ML-r2SCAN meta-GGA predicts that the (105) facet of YRh₂Ge₂ (I4/mmm) has a work function of 3.9 eV.
ML-HSE06 with spin–orbit coupling predicts that AlAs₀.₃₁₂₅P₀.₆₈₇₅/GaAs₀.₀₆₂₅P₀.₉₃₇₅, pseudomorphic on GaAs(001) (remark: this method failed a lab check) has an Ev(first layer) - Ev(second layer) of -0.5 eV.
ML-HSE06 hybrid DFT predicts that TlHoTe₂ (R3̄m) has an optical dielectric constant of 9.
ML-r²SCAN+rVV10 gives FeGeSe₄ (F4̄3m) a bulk elastic modulus of 38 GPa.
ML-r2SCAN meta-GGA gives Ir2PdP (I-4) a shear modulus of elasticity of 61 GPa.
ML-r2SCAN meta-GGA gives technetium in cobalt at 550 K a free energy of grain boundary segregation of -0.2 eV.
ML-r2SCAN meta-GGA gives EuZn₅ (P6/mmm) a predicted band gap of 0.0 eV.
ML-r²SCAN+rVV10 gives Ca₃YF₉ (Pm3̄m) a predicted band gap of 7.2 eV.
ML-r2SCAN meta-GGA gives SrRuIrP₂ (I4̄m2) a predicted band gap of 0.0 eV.
ML-r²SCAN with HSE06's shift predicts that a-Te₀.₇₅Ti₀.₁₇Sr₀.₀₈O₁.₉₂ (remark: a learned potential made the glass; this method failed a lab check) has a predicted Tauc band gap of 3.6 eV.
ML-r2SCAN meta-GGA predicts that Va_Sr× in Sr₂PdSi (Amm2) (in the strontium-rich limit) has a defect formation enthalpy ΔHf of 2.1 eV.
ML-r²SCAN+rVV10 predicts that a-Si₀.₇₁Pb₀.₂₉O₁.₇₁ (remark: a learned potential made the glass) has a per-atom formation energy of -2.6 eV per atom.